# Estimates from a network trained on simulations (not simulated directly)

| Crystal | Space group | Theory | Remark | Result |
|---|---|---|---|---|
| La₂Rh₂Ir₅ | R3̄m, #166 | ML-r²SCAN | - | enthalpy of formation -0.6 eV per atom |
| c-BN(001)/K interface | - | ML-r2SCAN with HSE06 band edges | this method failed a lab check | φBn 2.5 eV |